Neural-network predictions for possibly hypothetical materials.

| crystal | symmetry | theory | optical dielectric constant |
|---|---|---|---|
| MgB2C2 | #62 | ML-HSE06 | 7.5 |
| matlockite-type NdOCl | - | ML-r²SCAN | 4.0 |